crystal & space group & theory & mean electron effective mass [m_e] \\
\hline
Ca3 Cl9 In3 S1 & P-3 & ML-r2SCAN+rVV10 & 0.98 \\